However they are worded, all statements below give machine-learned estimates of the named method's results, not calculations or measurements. Some random noise has been added.

Note that the ML-predicted r2SCAN energy of segregation (dopant at the optimal interface site minus dopant in the semiconductor) for the B_Ge substitutional defect sitting between the BaSi film and the Ge(111) surface (remark: an idealized interface) is -0.5 eV.
The ML-predicted r2SCAN number for the minimum segregation energy (interface minus semiconductor interior, at the most favourable site) of one Hf atom in an interstitial position in the interfacial region of ZrC/Si(110) (remark: an idealized interface) is about -2.6 eV.
We report the ML-predicted r2SCAN dopant segregation energy (positive if the dopant prefers the semiconductor interior to every interface site) for Ga on the Si sublattice at the interface between PtGa2 and Si(111) (remark: an idealized interface) as about -1.1 eV.
In the ML-predicted r2SCAN description of vanadium at an interstitial site at the Si(110) face beneath a layer of Nb2Se3 (remark: an idealized interface), the best-site segregation energy is about -1.3 eV.
Q: What is the ML-predicted r2SCAN bulk-to-interface segregation energy for the ZrGe2/Si(001) interface with a single Co interstitial (remark: an idealized interface)? A: -2.41 eV.
Result for Al on Si(110) with P on a host lattice site at the interface (remark: an idealized interface), ML-predicted r2SCAN level, best-site segregation energy: -1.17 eV.
The predicted interfacial segregation energy for the ZrOs/Si(001) heterointerface hosting Te on a host lattice site (remark: an idealized interface), using ML-predicted r2SCAN, is about -2.0 eV.
The ML-predicted r2SCAN data give the interface segregation energy (lowest-energy interface site minus semiconductor bulk site) for Mg at a site normally held by Si at the interface of YNi on Si(001) (remark: an idealized interface) as about -2.5 eV.
Method: ML-predicted r2SCAN; property: interface segregation energy (referenced to the dopant inside the semiconductor, negative if the best interface site attracts it); structure: the Na interstitial at the Cr/SiGe(001) interface (remark: an idealized interface); value: about -1.76 eV.
Within ML-predicted r2SCAN, the segregation energy (energy change on moving the dopant from inside the semiconductor to its most stable interface site) for one Ni atom in an interstitial position located at the Si(110)/Mg boundary (remark: an idealized interface) comes to -1.5 eV.
The ML-predicted r2SCAN result for the segregation energy (dopant energy at the best interface site minus that inside the semiconductor) of the B_i defect sitting between the Ru (hcp) film and the Si(110) surface (remark: an idealized interface) is -2.9 eV.
Applied to a single Cl interstitial sitting between the Hf3Si2 film and the Si(111) surface (remark: an idealized interface), ML-predicted r2SCAN gives the segregation energy (best interface site versus semiconductor bulk, negative values favour pile-up) as about -2.5 eV.
The ML-predicted r2SCAN value of the segregation energy for Pt3Si on SiGe(110) with substitutional Sb on the Si site at the interface (remark: an idealized interface) is -1.0 eV.
Here the interfacial segregation energy for PtSn4 on Si(110) with the S interstitial at the interface (remark: an idealized interface) is given by ML-predicted r2SCAN as -1.4 eV.
ML-predicted r2SCAN predicts the segregation energy (dopant energy at the best interface site minus that inside the semiconductor) for a substitutional In atom in the interfacial region of Sb (arsenic type)/Si(110) (remark: an idealized interface) to be about -1.0 eV.
